Estimates for ideal, clean interfaces

| Compound | Theory | Remark | Work of separation W_sep [J m⁻²] |
|---|---|---|---|
| Pnma Ni2Ge(101) on Fm-3m Cu(111) | ML-r²SCAN+rVV10 | - | 3.06 |
| orthorhombic ScGe2(010)/monoclinic Ta2O5(110) | ML-r²SCAN+rVV10 | this method failed a lab check: work of separation | 1.72 |
| trigonal TiTe2(0001)/cubic CoGa(110) | ML-r²SCAN+rVV10 | - | 0.85 |
| Na(110) on ZrO2(100) (polar orthorhombic hafnia structure) | ML-r²SCAN+rVV10 | this method failed a lab check: a work of adhesion's change between two substrates | 0.92 |
| hexagonal NiSb(10-11)/cubic KMgF3(100) | ML-r²SCAN+rVV10 | this method failed a lab check: work of separation | 0.67 |
| Re(0001) on top of α-MoB-type MoB(110) | ML-r²SCAN+rVV10 | this method has passed no lab check, and failed one on pairs that react | 4.59 |
| orthorhombic Pd3S(001)/cubic HfMo2(110) | ML-r²SCAN+rVV10 | - | 4.74 |
| cubic HfIr3(111)/tetragonal NbPd3(112) | ML-r²SCAN+rVV10 | - | 5.3 |
| Fm-3m Pd(110) on Fd-3m ZnGa2O4(110) | ML-r²SCAN+rVV10 | this method failed a lab check: work of separation | 1.5 |
| hexagonal LiPd(10-11)/orthorhombic Al4CO4(110) | ML-r²SCAN+rVV10 | this method failed a lab check: work of separation | 1.65 |
| Re(0001) on top of Si-terminated X1 oxyorthosilicate-type La2SiO5(010) | ML-r²SCAN+rVV10 | this method failed a lab check: a work of adhesion's change between two substrates | 1.08 |
| P6/mmm ScB2(0001) on I-4 Ni3P(101) | ML-r²SCAN+rVV10 | - | 3.95 |